interface between Ti3Rh5 and AlAs(110) by ML-r²SCAN -> interface energy 0.80 J/m²